Surrogate-model predictions

Formula, Symmetry, Case, Method, Remark, Result
monoclinic HfO2, P21/c, "extra, interstitial lithium atom beside substitutional potassium on the hafnium sublattice", ML-HSE06, -, binding energy (positive if they attract) (K_Hf(+1) + Li_i(+1) → K_Hf–Li_i(+2)) 0.14 eV
4H-SiC, -, H_Si–V_Si pair carrying total charge +1, ML-predicted r2SCAN, -, activation energy for migration 3.57 eV
monoclinic ZrO2, -, Nb on the Zr sublattice adjacent to one Ag atom in place of a host Zr atom, ML-estimated HSE06, shallow levels aren't counted, 0/-1 charge-state transition energy above the VBM 1.53 eV